TiC on GaAs(001)
functional: ML-r²SCAN
interfacial energy γ: 0.69 J m⁻²

P63/mmc K3P(0001) on Pnma SrY2O4(001)
functional: ML-r²SCAN+rVV10 with HSE06 band edges
valence band discontinuity ΔE_v (positive if higher in the film): 3.32 eV

SrFeCl₃ (Cmcm)
functional: ML-r²SCAN+U
hole effective mass m_h*: 14.4 m_0

Ra₂CaIr (Immm)
functional: ML-r²SCAN+rVV10
E_form: -0.14 eV per atom

Zn(0001) on WO3(−101) (monoclinic tungsten trioxide structure)
functional: ML-r²SCAN+rVV10
remark: this method failed a lab check
interface separation energy: 0.50 J m⁻²

Sc₅Ni₇GeBi₃As₂ (C2/m), (001) surface
functional: ML-r²SCAN
work function φ: 4.07 eV

Al₂Si₂O₇ (P2₁/c), Clᵢ
functional: an ML model of the study of a defect (r²SCAN, against HSE06's band edges)
remark: further charges may be stable
mid-gap defect formation energy in the most favourable chemical-potential limit: 3.90 eV

GdCd₄O(BO₃)₃ (Cm), for T = 300 K
functional: ML-r²SCAN
isotopically pure lattice thermal conductivity: 1.64 W/mK

PbNb2O6 (R3), (10-14) surface, from the bulk band edges
functional: ML-r²SCAN+rVV10
valence band maximum below the vacuum level: 7.21 eV

YZrAl₄ (P6/mmm), (20-21) surface
functional: ML-r²SCAN
work function φ: 3.89 eV

Rb₂AsSe₂ (C2/m), (001) surface
functional: ML-r²SCAN
surface formation energy: 0.17 J m⁻²

non-crystalline tantalum zirconium oxide (Ta₀.₉₄Zr₀.₀₆O₂.₄₇)
functional: ML-r²SCAN
remark: a learned potential made the glass
ε(0): 19.6